Estimated by a model fitted to DFT

compound & system & theory & remark & result \\
\hline
sinoite (disilicon dinitride oxide) & Cr in an interstitial position neighboring a W substitutional on Si & ML-hybrid DFT (HSE06) & - & binding energy (positive if they attract) (W_Si(+1) + Cr_i(+1) → W_Si–Cr_i(+2)) -0.14 eV \\
tetragonal germanium oxide & Fe in an interstitial position neighboring Co in an interstitial position & ML-hybrid DFT (HSE06) & - & binding energy (positive if they attract) (Co_i(+2) + Fe_i(+2) → Co_i–Fe_i(+4)) -1.02 eV \\
baddeleyite-type hafnium dioxide & Cu in an interstitial position neighboring a C substitutional on Hf & estimated hybrid DFT (HSE06) & - & binding energy (positive if they attract) (C_Hf(-2) + Cu_i(-1) → C_Hf–Cu_i(-3)) 3.15 eV \\
monoclinic gallia & S substitutional on O neighboring a Mo substitutional on Ga & ML-hybrid DFT (HSE06) & shallow levels aren't counted & transition level above valence band (+5/+3) 0.88 eV \\